# ML estimates for possibly hypothetical materials (not first-principles results)

Compound  Space group  Case  Functional  Result
ThNi2Ge2  I4/mmm  (111) surface  ML-r2SCAN meta-GGA  r2SCAN-calculated adsorption energy E_ads for NH3 -1.0 eV
Ti3FeC4  Cmmm  (120) surface  ML-RPBE  RPBE adsorption energy of H -0.4 eV